Sc2Tl9GaCl18 (P63) by ML-r2SCAN+rVV10 => effective mass of electrons 6 mₑ
YScBi6Te6S6 (P1) by ML-r2SCAN+rVV10 => effective mass of electrons 0.3 mₑ
Cs2CdSnO4 (P2/m) by ML-r²SCAN => effective mass of electrons 0.3 mₑ
CaSn2I6 (R-3m) by ML-r2SCAN+rVV10 => effective mass of electrons 0.5 mₑ
LiAc4VZnO10 (Pna21) by ML-r²SCAN => effective mass of electrons 11 mₑ
MgPt2(PO4)2 (C2/c) by ML-r2SCAN+U => effective mass of electrons 1.5 mₑ
CdIn2O4 (Fd-3m) by ML-r²SCAN => effective mass of electrons 0.19 mₑ
ZnV2O6 (Amm2) by ML-r²SCAN => effective mass of electrons 2.2 mₑ